# Predictions of a model fitted to DFT for materials that may not exist (not simulated directly)

We ran ML-r²SCAN+rVV10 on Pm-3m TbHg(100) on Fm-3m Be2C(111) (remark: this method failed a lab check) and found that its work of separation per unit area is 1.55 J/m².

When Fr2K5Li2Al3As3P3 in No. 44 is calculated with ML-r²SCAN+rVV10, the ΔEf is -0.72 eV atom⁻¹.

When Li in Ti at 600 K is calculated with ML-r2SCAN, the Gibbs free energy of grain boundary segregation is -0.16 eV.

We ran ML-r²SCAN+rVV10 on BeI2·4H2O in No. 14 and found that its conduction-band effective mass is 0.42 m₀.

We ran ML-r²SCAN with HSE06's shift on a-As39Se24Te37 (remark: a learned potential made the glass; this method failed a lab check) and found that its predicted Tauc gap is 0.91 eV.

We ran ML-r²SCAN with HSE06 band edges on Sb vacancy in GaAlSb2 in I-42d (remark: further charges may be stable) and found that its (0/-) defect level above the top of the valence band is 0.54 eV.

When In0.5Ga0.5As/In0.875Al0.125As on InAs0.4375P0.5625(110) is calculated with ML-HSE06+SOC (remark: this method failed a lab check), the band offset CBM(In0.875Al0.125As) − CBM(In0.5Ga0.5As) is 0.16 eV.

We ran ML-r²SCAN+rVV10 on Pt(111) deposited on N-terminated TaN(0001) (tungsten carbide structure) (remark: this method failed a lab check) and found that its interface separation energy is 2.61 J/m².

We ran ML-r2SCAN on a Mn8CoPt7(2 1 3) slab in No. 139 and found that its surface formation energy is 2.03 J/m².

We ran ML-r2SCAN on InAg2Sn4 in No. 65 and found that its Drude plasma frequency is 6.53 eV.

When a Rb2TlInSe4(1 1 1) slab in No. 121 (from the bulk band edges) is calculated with ML-HSE06, the valence band maximum below the vacuum level is 5.31 eV.

When the (201) surface of TbAuAs2 in Pnma is calculated with ML-r2SCAN, the work function is 4.39 eV.

We ran ML-r2SCAN on a crystalline Pd3Ta/a-HfO2 gate stack (remark: a learned potential made the glass; this method failed a lab check) and found that its effective metal work function is 4.34 eV.

We ran ML-HSE06 on Sr3Hg3Sb4 in I-43d and found that its predicted energy band gap is 0.63 eV.

We ran ML-r²SCAN with HSE06 band edges on the In_{Zr} defect in lanthanum zirconium oxide pyrochlore (in the growth environment that most promotes this defect) (remark: further charges may be stable) and found that its ΔHf (EF = E_VBM + Eg/2) is -0.12 eV.

When NbB2 on 3C-SiC(110) is calculated with ML-r2SCAN, the energy per unit interface area is 2.43 J/m².

We ran ML-r2SCAN on LaSn3 on InP(110) and found that its energy per unit interface area is 0.11 J/m².

When Ca8Fe3C8 in No. 12 is calculated with ML-r2SCAN, the Drude plasma frequency is 1.23 eV.

We ran ML-r²SCAN+rVV10 with HSE06 band edges on Ag(111) deposited on PbF2(111) (fluorite type) and found that its n-SBH is 2.25 eV.

When an Ag3Fe2As(0 0 1) slab in No. 123 is calculated with ML-RPBE, the RPBE ΔE_ads(*H) is 0.34 eV.

We ran ML-r²SCAN+U on Mo8O21 in Pc and found that its shear modulus is 40.0 GPa.

When NaSn(SSe4)2·H2Se in No. 145 is calculated with ML-r²SCAN+U, the predicted energy band gap is 1.10 eV.

When U on Hg's site in Hg3UTe4 in I-42m (in the growth that favours it most) is calculated with ML-r²SCAN with HSE06 band edges (remark: further charges may be stable), the ΔHf (EF = E_VBM + Eg/2) is 1.13 eV.

We ran ML-r²SCAN, quasi-harmonic to first order on Mg5Te4S in No. 194 and found that its mean linear thermal expansion coefficient at 300 K from r2SCAN is 17.8 10⁻⁶/K.

When Sc5Rh6Sn in No. 71 is calculated with ML-r2SCAN, the shear modulus is 52 GPa.

We ran ML-r²SCAN+U on Mg35Mn4GeO40 in No. 12 (remark: without LO-TO splitting) and found that its highest Γ-point phonon frequency is 641 cm^-1.

We ran ML-r²SCAN+rVV10 with HSE06 band edges on the post-perovskite CaPtO3(011)/cubic CaO(100) interface and found that its band offset VBM(CaPtO3) − VBM(CaO) is -0.11 eV.

We ran ML-r2SCAN on a neutral Li vacancy in Li2Al2Ta2O9 in P-3c1 (Li-rich) and found that its formation enthalpy is 5.68 eV.

When a-Zr0.98Hf0.02O2 is calculated with ML-r²SCAN with HSE06's shift (remark: a learned potential made the glass; this method failed a lab check), the predicted Tauc gap is 5.04 eV.

We ran ML-r2SCAN on Ca2AcRuO6 in No. 7 and found that its εs is 21.8.

We ran ML-r2SCAN on La2AuZn3Ge4 in No. 115 and found that its Drude plasma frequency is 4.28 eV.

We ran ML-r2SCAN on a Be3Sc/a-HfSiO4 gate stack (remark: a learned potential made the glass) and found that its rigid work of separation is 2.67 J/m².